{"compound": "Dy3YZnCu3F20", "space_group": "C2", "method": "ML-r²SCAN+U", "minimum lattice thermal conductivity κ_min [W/(m K)]": 0.98}
{"compound": "Ti₄La₂NO", "space_group": "#8", "method": "ML-DFT-r2SCAN", "interband part of Im ε(ω) at a photon energy of 1.25 eV": 30.3}
{"compound": "BaRhAl", "space_group": "#62", "method": "ML-DFT-r2SCAN", "interband part of Im ε(ω) at a photon energy of 0.75 eV": 37.2}
{"compound": "Ba₄Pt₃Ga", "space_group": "#25", "method": "ML-DFT-r2SCAN", "interband part of Im ε(ω) at a photon energy of 1.25 eV": 14.5}